| compound | symmetry | case | functional | remark | result |
|---|---|---|---|---|---|
| SnCsF$_3$(0 5 1) | Ima2 | - | ML-r2SCAN+rVV10 | - | surface energy σ 0.2 J/m^2 |
| Dy$_2$Ge$_2$O$_7$ | C2/m | neutral O vacancy defect, O-rich growth conditions | ML-r2SCAN meta-GGA | - | formation energy 3.6 eV |
| Ba2SnO4 | P42/mbc | - | ML-r2SCAN meta-GGA | - | direction-averaged phonon thermal conductivity of the isotopically pure crystal at 300 K from the Boltzmann transport equation with r2SCAN 3 W m-1 K-1 |
| SnCsSb | P6$_3$mc | - | ML-r2SCAN+rVV10 | - | bulk modulus K 25 GPa |
| glassy 56.9La$_2$O$_3$-19.3Al$_2$O$_3$-16.5SiO$_2$-7.3Ta$_2$O$_5$ (mol%) | - | - | an ML model of a learned potential | - | specific mass 5.6 g cm⁻³ |
| Pt$_4$Pd$_{12}$Sn$_9$Cu$_4$Ga$_3$Ca$_8$ | P$\bar{4}$m2 | - | ML-r2SCAN meta-GGA | - | shear modulus μ 22 GPa |
| CuLa$_2$O$_4$ | I4/mmm | Vac$_{\mathrm{La}}$ migration, ion charge: 2, path: the easiest | ML-r2SCAN+U on a learned potential's paths | - | migration energy barrier 2.5 eV |
| Ag2SnGeS4 | Pmn21 | O on S's site, in the growth that favours it most | ML-r2SCAN with HSE06 band edges | further charges may be stable | E$_{form}$ (E$_F$ at midgap) 0.6 eV |
| Si$_5$Ta$_2$O$_{12}$ | C2/m | - | ML-r2SCAN meta-GGA | - | electron effective mass 4 m0 |
| CdPb$_2$SrF$_8$ | Pmmm | - | ML-r2SCAN meta-GGA | - | electron effective mass 0.7 m0 |
| AlAgSiSe$_4$ | I$\bar{4}$ | calculated at 300 K | ML-r2SCAN meta-GGA | - | isotope-pure lattice thermal conductivity (LTC) 2.1 W m-1 K-1 |
| Os$_6$Mo$_7$ReV$_3$Mn$_3$ | P4mm | - | ML-r2SCAN meta-GGA | - | estimated E$_{gap}$ 0.0 eV |
| Ga$_2$PoPbSe$_2$S | Pmm2 | - | ML-r2SCAN+rVV10 | - | formation energy per atom -0.6 eV/atom |
| TaMoN on Cd2SeTe(001) | - | - | ML-r2SCAN meta-GGA | - | energy per unit interface area 0.1 J/m^2 |
| NiPt2Zn | Cmmm | - | ML-r2SCAN meta-GGA | - | ρ(300 K) 6 μΩ·cm |
| Be8Se7S | F-43m | Sn on Be's site | an ML model of the study of a defect (r2SCAN, against HSE06's band edges) | further charges may be stable | formation energy of the defect with the Fermi level at mid-gap, under growth conditions that favour it 2.5 eV |
| AuLa$_4$NaO$_8$ | Cmmm | - | ML-r2SCAN meta-GGA | - | high-frequency dielectric constant ε$_∞$ 4.5 |
| Hf$_5$Sn$_3$ in contact with ZnO(000$\bar{1}$) | - | - | ML-r2SCAN with HSE06 band edges | this method failed a lab check | Φ$_{Bn}$ 0.1 eV |
| CaZr$_{0.25}$Hf$_{0.75}$O$_3$/NaSbO$_3$ heterojunction, strained to CaZrO$_3$ (001) | - | - | an ML model of a dielectric-dependent hybrid + spin-orbit coupling | this method failed a lab check | valence band step from NaSbO$_3$ to CaZr$_{0.25}$Hf$_{0.75}$O$_3$ 0.2 eV |
| YCl$_4$(3 3 1) | Fd$\bar{3}$m | - | ML-r2SCAN+rVV10 | - | surface energy σ 0.1 J/m^2 |
| amorphous Sr65Te27Zn8 oxide | - | - | ML-r2SCAN+rVV10 | a learned potential made the glass | energy of formation from the elements -2.4 eV/atom |
| monolayer WS2 on NbN(100) | - | - | ML-r2SCAN+rVV10 | - | unrelaxed work of separation W$_{sep}$ 1.0 J/m^2 |
| NiSi$_2$(111)/1L SnO | - | - | ML-r2SCAN+rVV10 with HSE06 band edges | this method failed a lab check | Φ$_{Bn}$ 1.7 eV |
| WTiGe2 | P63/mmc | (10-14) surface | ML-r2SCAN meta-GGA | - | surface energy σ 1.6 J/m^2 |